amorphous Ti86Si14 oxide / ML-r²SCAN+rVV10 (remark: a learned potential made the glass) / Young's modulus 111 GPa
melt-quenched amorphous Sn42Ge20Se38 (at.%) / ML-r²SCAN+rVV10 (remark: a learned potential made the glass) / Young's modulus 34.6 GPa